Estimated by a model fitted to DFT

| compound | space group | system | functional | remark | result |
|---|---|---|---|---|---|
| quartz-type GeO2 | - | nearest-neighbour configuration of a single Mg atom replacing Ge and the N-on-O substitution | estimated HSE06 | - | binding energy (positive if they attract) (Fermi level at the conduction band's bottom) -1.98 eV |
| monoclinic HfO2 | - | nitrogen interstitial beside silicon in place of one oxygen atom | surrogate HSE06 | - | binding energy (positive if they attract) (between neutral defects) 3.45 eV |
| α-Al2O3 | - | nearest-neighbor pair of a Fe_i interstitial and Be replacing an Al atom | surrogate HSE06 | shallow levels aren't counted | ε(+3/+2) − E_V 0.14 eV |
| In2O3 | - | B atom at an interstitial site carrying total charge +1, bixbyite | ML-r2SCAN | - | migration barrier 1.58 eV |
| beta-Si3N4 | P63/m | As_Si-Na_i pair | ML-predicted HSE06 | shallow levels aren't counted | charge transition level (+2/0) below the conduction band minimum 3.22 eV |
| anatase TiO2 | - | mobile interstitial Cr, q = +6 | ML-r2SCAN | - | long-range migration barrier 1.83 eV |
| Hf0.5Zr0.5O2 in hafnia's polar orthorhombic form, with Hf and Zr in alternate (001) planes | - | nearest-neighbor pair of interstitial hydrogen and iron substituting for zirconium | surrogate HSE06 | - | binding energy with pair and constituents neutral 4.56 eV |
| GaSb | - | -2 state of interstitially diffusing Si, zinc-blende | ML-predicted r2SCAN | - | energy barrier for diffusion (excluding formation) 0.76 eV |
| zinc-blende GaAs | F-43m | nearest-neighbor pair of a Ti_Ga substitution and substitutional indium on the gallium sublattice | ML-HSE06 | shallow levels aren't counted | +1/0 level relative to the VBM 0.68 eV |
| monoclinic ZrO2 | - | nearest-neighbor pair of a missing zirconium atom and aluminum in place of one zirconium atom | ML-predicted HSE06 | - | binding energy (positive if they attract) (Al_Zr(-1) + v_Zr(-2) → Al_Zr–v_Zr(-3)) 0.7 eV |
| crystalline InGaZnO4, with Ga and Zn ordered in rows | - | first-neighbour pair formed by Sc on the Ga sublattice and a vacancy on the O sublattice | ML-estimated HSE06 | - | binding energy (positive if they attract) (Fermi level at mid-gap) -0.1 eV |
| β-Ga2O3 | C2/m | Cu_Ga-Hf_Ga pair | surrogate HSE06 | - | complex binding energy for total charge -1 1.03 eV |
| SrTiO3 | I4/mcm | interstitial barium diffusion, tetragonal, charge +2 | ML-r2SCAN | - | energy barrier for diffusion (excluding formation) 1.55 eV |
| wurtzite ZnO | - | Cl at an O site paired with an extra, interstitial N atom | estimated HSE06 | shallow levels aren't counted | transition level above valence band (+2/+1) 0.42 eV |
| diamond | - | -1 state of the S_C–V_C complex | ML-predicted r2SCAN | - | migration barrier 7.25 eV |
| 2H-MoS2 | - | B_Mo-V_Mo complex | ML-estimated HSE06 | - | binding energy (positive if they attract) (B_Mo(-1) + v_Mo(-1) → B_Mo–v_Mo(-2)) 0.94 eV |
| wurtzite GaN | - | nearest-neighbour configuration of In occupying one Ga site and the Cr_i defect | ML-HSE06 | shallow levels aren't counted | CBM-referenced depth of ε(+1/0) 0.44 eV |
| 4H-SiC | - | complex of Cl at a C site and Ti at a Si site | ML-predicted HSE06 | - | fixed-charge binding energy for Cl_C(+3) + Ti_Si(0) → Cl_C–Ti_Si(+3) 0.95 eV |
| rhombohedral LaAlO3 | - | W in place of one La atom beside Nb replacing a La atom | surrogate HSE06 | shallow levels aren't counted | transition level for +3/+2 relative to the VBM 2.94 eV |
| tetragonal rutile SnO2 | - | complex of selenium in place of one oxygen atom and tin on the oxygen site | estimated HSE06 | - | binding energy (positive if they attract) (between neutral defects) 0.83 eV |
| wurtzite AlN | P63mc | O_N-Re_Al pair | estimated HSE06 | - | complex binding energy for total charge +4 -2.19 eV |
| zinc-blende SiGe | F-43m | N_Si-F_i complex, an ordered alloy | ML-HSE06 | - | complex binding energy for total charge -2 0.17 eV |
| hexagonal La2O3 | - | nearest-neighbour configuration of the Na_La substitutional defect and the C_La substitutional defect | estimated HSE06 | - | binding energy (positive if they attract) (C_La(-3) + Na_La(-2) → C_La–Na_La(-5)) -0.36 eV |
| ZrSiO4 | I41/amd | F on O's site next to Fe on Si's site | ML-predicted HSE06 | - | neutral binding energy 5.08 eV |